These notes report only estimates from a machine-learned model of what the named methods would give, not calculations or measurements. Some random noise has been added.

ML-estimated r2SCAN | the amorphous La2O3/Si(001) interface with a single Zn interstitial (remark: an idealized interface; a learned potential made the glass) | segregation energy (dopant energy at the best interface site minus that inside the semiconductor) | -2.3 eV
Question: For an extra S atom between lattice sites at the Si(110) face beneath a layer of Er3Si5 (AlB2 type with ordered vacancies) (remark: an idealized interface), what is the segregation energy in ML-estimated r2SCAN? Answer: -6.05 eV.
Density functional theory with ML-estimated r2SCAN puts the bulk-to-interface segregation energy for Zn on a host lattice site at the buried interface of Gd-covered Si(001) (remark: an idealized interface) at -1.95 eV.
ML-estimated r2SCAN | Ag(111) on Ta-ended TaN(0001) (ε-TaN structure) with H at 1/3 monolayer coverage between them (remark: not checked against measurements) | relaxed work of adhesion | about 2.3 J/m2
The ML-estimated r2SCAN functional places the work of separation (relaxed separated slabs minus the joined interface, per unit area, with the impurity on its preferred side) for Cu(111)/BaO-ended BaZrO3(001) (cubic perovskite structure) with 11.4 atoms of H per square nanometre between film and substrate (remark: not checked against measurements) at 0.55 J/m2.
With exchange and correlation described by ML-estimated HSE06, the binding energy (neutral pair relative to its separate neutral parts, positive if bound) for the Bi_O substitutional defect next to Fe on the Zr sublattice in zircon, ZrSiO4 is 6.38 eV.
ML-estimated HSE06 predicts the complex binding energy (sum of the two neutral formation energies minus that of the neutral pair) for substitutional Sr on the Ge site paired with the Ag interstitial at nearest-neighbour distance in Ge (Fd-3m) to be 1.9 eV.
For Ge with a single Hf interstitial sitting right next to Ta substituting for Ge, we find the ML-estimated HSE06 binding energy (neutral pair relative to its separate neutral parts, positive if bound) to be about 1.32 eV.
Within the ML-estimated r2SCAN+rVV10 approximation, the relaxed work of separation (impurity left on the energetically preferred surface) for an overlayer of Sb(0001) on Zr-ended aluminium diboride-type ZrB2(0001) with Cr at 10.6 atoms per nm² at the buried interface (remark: this method has passed no lab check, and failed one on pairs that react) takes the value 3.36 J/m².
The short answer is that the ML-estimated r2SCAN interfacial work of separation (both surfaces relaxed, impurity retained by the one that binds it more strongly) for the Cr(110)/NaF(001) (rock salt structure) interface after the addition of Cl at 3.2 atoms per nm² (remark: not checked against measurements) is 0.04 J/m².
ML-estimated r2SCAN predicts the segregation energy (minimum dopant energy over interface sites minus its energy within the semiconductor) for a single Nb interstitial at the buried interface of amorphous Ba0.8La0.2O1.1-covered Si(001) (remark: an idealized interface; a learned potential made the glass) to be about 0.0 eV.
Entry for Al on the La sublattice next to a single Pd interstitial in hexagonal La2O3: ML-estimated HSE06 association energy (energy released on pairing, with all species neutral) = 2.01 eV.
